Estimates, from a fitted model

Columns: ML-estimated linear expansion coefficient [10⁻⁶/K]; ML-estimated ΔH_f [eV atom⁻¹]; ML-estimated Debye temperature [K]
Mg3La0.63Bi1.37 intermetallic | 17.0 -0.45 231
La6Mg9Be4Si2O26 | 10.6 -3.35 563
cadmium mercury telluride (Cd5Hg6Te11) | 4.3 -0.32 143
Nd2Ge2O7 | 8.2 -2.90 435
As3InZn3 | 11.5 -0.26 264
magnesium manganese nitride (Mg2MnN2) (I4/mmm, tetragonal) | 12.3 -0.80 582
molybdenum samarium aluminum nitride (Mo4Sm2Al3N3) | 8.0 -0.75 393
ytterbium thulium selenide (Yb3Tm3Se10) | 12.4 -1.93 208
Fe1.9Co0.1B0.262O0.658 | 12.0 -0.66 421
CaN | 16.3 -0.83 457
Cd3BN3 | 9.9 -0.11 278
sodium neodymium aluminum oxide (NaNd2AlO5) | 11.7 -3.38 464
samarium niobium sulfide (SmNbS4) | 11.2 -1.58 294
BaNa0.97K0.03F2.8O0.1 | 27.8 -3.64 335
rubidium calcium bromide (RbCaBr3) | 33.7 -2.29 161
LaO | 11.1 -3.13 357
gadolinium chromium zinc fluoride (GdCr0.95Zn0.05F3) | 11.7 -3.27 333
Ba6Ga12Ge5O26 | 8.7 -2.31 379
SrB2Au | 11.0 -0.35 337
Sc2MnO4 | 6.6 -3.40 576
praseodymium manganese cobalt oxide (Pr2Mn2Co4O11) | 11.2 -2.18 432
cadmium indium iron oxide (Cd4InFeO7) | 9.4 -1.52 344
ZnP4S11 | 17.7 -0.37 218
Tl2CrGeTe4 | 17.7 -0.30 136
LaNiMg intermetallic | 15.9 -0.25 230
HfO0.194N0.776 (Fm-3m, cubic) | 7.9 -2.09 375
YMn2SbO6 | 8.2 -2.45 497
ErAs5O14 | 8.5 -1.79 383
silver zirconium bismuth oxide (AgZr2BiO6) | 7.6 -2.52 379
Zn(NbS3)2 | 12.2 -1.00 277
Sr7Si2TeO5 | 14.7 -2.36 317
BiGe6Te10 | 14.8 -0.18 164